Surrogate-model predictions

LaMg2 (100) on a SiC (100) (F-43m) substrate | ML-r2SCAN+rVV10 (remark: this method failed a lab check: work of separation) | W_sep: 4.1 J/m^2
CaAgP (10-10) on a Mg2Sn (111) substrate | ML-r2SCAN+rVV10 | W_sep: 1.3 J/m^2
Ca (100) on a Mo (100) substrate | ML-r2SCAN+rVV10 | W_sep: 1.9 J/m^2
Ga(010) on B-ended YB2(0001) (aluminium diboride structure) | ML-r2SCAN+rVV10 (remark: this method has passed no lab check, and failed one on pairs that react) | W_sep: 3.2 J/m^2
Zr (10-11) on a PtSi (100) substrate | ML-r2SCAN+rVV10 | W_sep: 4.2 J/m^2
ScTe (10-11) on a CaAg (001) substrate | ML-r2SCAN+rVV10 | W_sep: 1.2 J/m^2
Hf5Si3 (10-10) on a NdPt2 (100) substrate | ML-r2SCAN+rVV10 | W_sep: 3.8 J/m^2
Sn (101) on a ZnCl2 (110) substrate | ML-r2SCAN+rVV10 (remark: this method failed a lab check: work of separation) | W_sep: 0.5 J/m^2
Ni (111) in contact with TaN-terminated Ta2N (11−21) (ε-Fe2N type) | ML-r2SCAN+rVV10 (remark: this method has passed no lab check, and failed one on pairs that react) | W_sep: 4.5 J/m^2
cubic PbTiO3 (100) on an orthorhombic BaTiO3 (010) substrate | ML-r2SCAN+rVV10 | W_sep: 1.4 J/m^2
Pm-3m NbO(100) on F-43m YPtSb(100) | ML-r2SCAN+rVV10 (remark: this method failed a lab check: work of separation) | W_sep: 2.2 J/m^2
ZnSiO3 (110) on a Ba2ZrS4 (001) substrate | ML-r2SCAN+rVV10 | W_sep: 0.8 J/m^2